Estimated by a model fitted to DFT

Fd-3m YNi2(111) on Pm-3m YAg(111) | ML-predicted r²SCAN+rVV10 | work of separation: 3.3 J/m²
TaNi₃(001) on top of KBrO₃(112̄0) | ML-predicted r²SCAN+rVV10 (remark: this method failed a lab check: work of separation) | work of separation: 2.2 J/m²